Estimated by a model fitted to DFT

zinc-blende gallium arsenide (space group No. 216), Na–F defect pair (Na_i–F_i) by surrogate HSE06 hybrid DFT → binding energy (positive = bound) for neutral pair from neutral constituents 1.78 eV
4H-silicon carbide (space group No. 186), Cu–Ti defect pair (Cu_i–Ti_Si) by surrogate HSE06 hybrid DFT → binding energy (positive = bound) for (Ti_Si–Cu_i) (q = +1) formed from Ti_Si (q = 0) + Cu_i (q = +1) 0.6 eV
HfZrO4 (space group Pc), Fe on Zr's site next to Y on Zr's site, an ordered alloy by estimated HSE06 hybrid DFT → binding energy (positive = bound) for neutral pair from neutral constituents 0.6 eV
monoclinic ZrO2 (space group P21/c), Ag on Zr's site next to Ga on Zr's site by estimated HSE06 hybrid DFT → binding energy (positive = bound) for (Ag_Zr–Ga_Zr) (q = 0) formed from Ag_Zr (q = 0) + Ga_Zr (q = 0) 1.13 eV
corundum alumina, Al-vacancy-assisted migration of Al-site Re, +1 charge state by estimated r2SCAN meta-GGA → migration barrier 3.09 eV
c-silicon, Na–Ag defect pair (Na_i–Ag_Si) by ML-predicted HSE06 hybrid DFT (remark: shallow levels aren't counted) → charge-state transition level (-/2-) referenced to the VBM 1.14 eV
o-hafnium oxide (space group No. 29), Ta–Sc defect pair (Ta_Hf–Sc_Hf) by ML-predicted HSE06 hybrid DFT (remark: shallow levels aren't counted) → charge-state transition level (2-/4-) under the CBM 0.67 eV
wurtzite BeO (space group P63mc), Cd on Be's site next to Mo on Be's site by surrogate HSE06 hybrid DFT (remark: shallow levels aren't counted) → charge-state transition level (0/-) referenced to the VBM 7.72 eV
rutile (titanium dioxide), interstitial vanadium complexed with a Nb-on-Ti substitution by estimated HSE06 hybrid DFT → binding energy (positive = bound) for neutral pair from neutral constituents 0.29 eV
cubic calcium fluoride, C–Be defect pair (C_F–Be_Ca) by ML-HSE06 hybrid DFT → binding energy (positive = bound) for (Be_Ca–C_F) (q = +3) formed from Be_Ca (q = 0) + C_F (q = +3) 2.98 eV
β-silicon nitride, Na–H defect pair (Na_i–H_i) by surrogate HSE06 hybrid DFT → binding energy (positive = bound) for (H_i–Na_i) (q = -2) formed from H_i (q = -1) + Na_i (q = -1) 0.03 eV
wurtzite AlN (space group P63mc), C on N's site next to Sn on Al's site by ML-estimated HSE06 hybrid DFT (remark: shallow levels aren't counted) → charge-state transition level (4+/+) referenced to the VBM 0.05 eV
alpha-quartz silica (space group No. 154), Be–Fe defect pair (Be_i–Fe_Si) by ML-predicted HSE06 hybrid DFT → binding energy (positive = bound) for (Fe_Si–Be_i) (q = +1) formed from Fe_Si (q = -1) + Be_i (q = +2) 2.96 eV
disilicon dinitride oxide (space group No. 36), H–Fe defect pair (H_i–Fe_Si) by ML-HSE06 hybrid DFT (remark: shallow levels aren't counted) → charge-state transition level (0/-) referenced to the VBM 3.5 eV
cubic boron nitride, complex of a substitutional carbon impurity at the boron site and a substitutional zinc impurity at the boron site by ML-predicted HSE06 hybrid DFT → binding energy (positive = bound) for neutral pair from neutral constituents 5.47 eV
tungstenite (tungsten disulfide) (space group No. 194), O–Nb defect pair (O_i–Nb_W) by ML-HSE06 hybrid DFT → binding energy (positive = bound) for Fermi energy at the valence band edge 0.21 eV
rhombohedral lanthanum aluminate, F–Y defect pair (F_i–Y_La) by estimated HSE06 hybrid DFT → binding energy (positive = bound) for (Y_La–F_i) (q = +1) formed from Y_La (q = 0) + F_i (q = +1) 0.27 eV
2H-tungsten diselenide, H–Ca defect pair (H_i–Ca_W) by ML-predicted HSE06 hybrid DFT → binding energy (positive = bound) for (Ca_W–H_i) (q = 0) formed from Ca_W (q = -1) + H_i (q = +1) 0.99 eV
wurtzite gallium nitride, Li–Fe defect pair (Li_i–Fe_i) by estimated HSE06 hybrid DFT → binding energy (positive = bound) for Fermi energy at the conduction band edge 0.25 eV
β-gallium oxide, Be–C defect pair (Be_i–C_O) by ML-estimated HSE06 hybrid DFT → binding energy (positive = bound) for neutral pair from neutral constituents 3.52 eV
InGaZnO4 (space group P2/m), Ca on In's site next to Na on Ga's site, an ordered alloy by surrogate HSE06 hybrid DFT → binding energy (positive = bound) for (Ca_In–Na_Ga) (q = +1) formed from Ca_In (q = 0) + Na_Ga (q = +1) 0.64 eV
ZnSe (space group F-43m), Mn migration by the vacancy mechanism, zinc-blende, on Zn's site, paired with a vacancy of Zn, charge -3 by surrogate HSE06 hybrid DFT → migration barrier 1.41 eV
C (space group Fd-3m), Se on C's site next to interstitial Fe by surrogate HSE06 hybrid DFT (remark: shallow levels aren't counted) → charge-state transition level (3+/2+) referenced to the VBM 0.7 eV
cubic scandium oxide (space group No. 206), Sn–Se defect pair (Sn_Sc–Se_O) by estimated HSE06 hybrid DFT → binding energy (positive = bound) for (Se_O–Sn_Sc) (q = +3) formed from Se_O (q = +2) + Sn_Sc (q = +1) -0.38 eV